Estimates for ideal, clean interfaces

compound, functional, remark, ideal work of separation (W_sep) [J/m^2]
LaGa2 (0001) deposited on A15 W (111), ML-r2SCAN+rVV10, -, 4.71
InBi (001) deposited on W5Si3 (100), ML-r2SCAN+rVV10, -, 1.57
YPO4 (100) deposited on Mg2Si (110), ML-r2SCAN+rVV10, -, 1.27
Ta (100) deposited on Pd (110), ML-r2SCAN+rVV10, -, 5.23
Ta (111) deposited on hexagonal Co (0001), ML-r2SCAN+rVV10, -, 4.22
MgPd (100) deposited on Cu3NbSe4 (100), ML-r2SCAN+rVV10, this method failed a lab check: work of separation, 1.4
I-42m Cu2ZnSiTe4(001) on C2/m SrBi2O4(100), ML-r2SCAN+rVV10, -, 0.38
Fm-3m PaAs(100) on F-43m ZnS(110), ML-r2SCAN+rVV10, this method failed a lab check: work of separation, 0.86